| crystal | symmetry | functional | dip reflectance [%] |
|---|---|---|---|
| tetragonal Hf$_3$Ni$_2$Ru | P4/mmm, No. 123 | ML-r2SCAN | 39.2 |
| monoclinic Au$_3$Pd$_2$S$_3$ | C2, No. 5 | ML-r²SCAN+rVV10 | 38.5 |